Estimates, from a fitted model

# ML-estimated coefficient of thermal conductivity [W/m·K]
LaIrSb is 4.00
Zn0.6Sr0.4Cl2 is 0.96
Ba4Ge3S10 (Fmmm) is 1.08
LiCdBi is 2.51
Ba0.98Mg0.02CO3 is 2.13
HoAs4HO12 is 3.35
C0.03Os0.97 is 77
SnSb0.79Bi1.21Te4 is 0.64
Ag8SiSe6 is 0.247
Li5CsTe3 is 1.60
Bi2Te2O7 is 1.31
RbTl2I3 is 0.313
Ag2SiSe3 is 0.216
Hf2V2O9 (C2/m) is 5.6
MgNiC2O6 is 6.2
Bi4SiAl2Se7 is 0.57
CsSrCl3 is 1.05
Ba2DyCl7 is 0.73
Te2H14Hg2S0.06O13.94 is 0.73
NaLaZr2O6 is 2.40
K2AlGaS4 (I-4) is 1.79
Cs3GaP2F16 is 0.76
ZnGeSb2 is 7.4
Al1.98In0.02O3 (Ia-3) is 16.1